Estimated by a model fitted to DFT

film of tetragonal MnPd(001) on tetragonal Nb5Te4(110); ML-r2SCAN+rVV10; work of separation 1.7 J/m²
CuAu(101) on molybdenum disilicide-structured MoSi2(101); ML-r2SCAN+rVV10 (remark: this method has passed no lab check, and failed one on pairs that react); work of separation 2.94 J/m²
film of hexagonal ZrNi3(10-10) on tetragonal CuInS2(110); ML-r2SCAN+rVV10 (remark: this method failed a lab check: work of separation); work of separation 2.18 J/m²
film of tetragonal CoSn2(110) on tetragonal GeO2(101); ML-r2SCAN+rVV10 (remark: this method failed a lab check: work of separation); work of separation 1.07 J/m²
film of cubic V3Ge(111) on hexagonal K3P(10-10); ML-r2SCAN+rVV10 (remark: this method failed a lab check: work of separation); work of separation 0.96 J/m²
Cu(001) on M′-fergusonite-structured YTaO4(−111); ML-r2SCAN+rVV10 (remark: this method failed a lab check: a work of adhesion's change between two substrates); work of separation 0.88 J/m²
film of tetragonal CuAu(110) on rhombohedral Bi2Se3(0001); ML-r2SCAN+rVV10 (remark: this method failed a lab check: work of separation); work of separation 0.9 J/m²
P63/mmc Mg(0001) on Fm-3m NaI(100); ML-r2SCAN+rVV10 (remark: this method failed a lab check: work of separation); work of separation 0.21 J/m²
film of monoclinic TaTe2(20-1) on trigonal SrZn2P2(0001); ML-r2SCAN+rVV10 (remark: this method failed a lab check: work of separation); work of separation 0.45 J/m²
film of rhombohedral RbErO2(10-14) on tetragonal CuGaSe2(101); ML-r2SCAN+rVV10; work of separation 0.65 J/m²
P2/c InTaO4(11-1) on R-3m NaTlO2(10-14); ML-r2SCAN+rVV10; work of separation 1.11 J/m²
film of α-CdP2(100) on cubic ZnS(110); ML-r2SCAN+rVV10; work of separation 0.87 J/m²
film of delafossite PtCoO2(01-12) on monoclinic TiO(20-1); ML-r2SCAN+rVV10; work of separation 3.23 J/m²
film of rutile IrO2(100) on tetragonal Ta2Ni(110); ML-r2SCAN+rVV10; work of separation 6.27 J/m²
I4/mcm V5Si3(101) on Fddd Sc2Te3(001); ML-r2SCAN+rVV10 (remark: this method failed a lab check: work of separation); work of separation 1.77 J/m²
film of antifluorite Li2O(111) on tetragonal Na2HgO2(110); ML-r2SCAN+rVV10; work of separation 0.45 J/m²
Ba(110) on ilmenite-structured ZnTiO3(10−14); ML-r2SCAN+rVV10 (remark: this method failed a lab check: a work of adhesion's change between two substrates); work of separation 1.55 J/m²
film of trigonal MgI2(01-11) on hexagonal AlN(10-10); ML-r2SCAN+rVV10; work of separation 0.7 J/m²
film of rhombohedral NiS(11-20) on cubic SnTe(100); ML-r2SCAN+rVV10 (remark: this method failed a lab check: work of separation); work of separation 0.64 J/m²
Fm-3m PmPo(100) on P6/mmm YCu5(0001); ML-r2SCAN+rVV10; work of separation 1.86 J/m²
film of L12 CuAu3(111) on cubic ScAl3(100); ML-r2SCAN+rVV10; work of separation 2.95 J/m²
film of rutile IrO2(110) on hexagonal NiSb(10-10); ML-r2SCAN+rVV10; work of separation 1.53 J/m²
film of trigonal AlPO4(0001) on aragonite-type NdBO3(100); ML-r2SCAN+rVV10; work of separation 1.91 J/m²
film of L12 ThRh3(111) on tetragonal Nb5Si3(101); ML-r2SCAN+rVV10; work of separation 4.14 J/m²
Cr(110) on Re-terminated rhenium diboride-structured ReB2(0001); ML-r2SCAN+rVV10 (remark: this method has passed no lab check, and failed one on pairs that react); work of separation 5.43 J/m²
film of orthorhombic LaFeO3(100) on orthorhombic perovskite NaMgF3(001); ML-r2SCAN+rVV10; work of separation 1.94 J/m²
film of rhombohedral KErS2(0001) on tetragonal TlInSe2(100); ML-r2SCAN+rVV10; work of separation 0.25 J/m²
film of sulvanite-type Cu3TaTe4(110) on orthorhombic Na2S5(110); ML-r2SCAN+rVV10; work of separation 0.74 J/m²
film of cubic NiAl(110) on cubic LaZn(100); ML-r2SCAN+rVV10; work of separation 2.5 J/m²
film of rock-salt ThSe(100) on hexagonal V2AlC(10-10); ML-r2SCAN+rVV10; work of separation 1.56 J/m²
Pm-3m TiRe(100) on Pm-3m FeNi3(100); ML-r2SCAN+rVV10; work of separation 5.11 J/m²
film of tetragonal TiGa3(001) on ferroelectric orthorhombic ZrO2(100); ML-r2SCAN+rVV10 (remark: this method failed a lab check: work of separation); work of separation 2.18 J/m²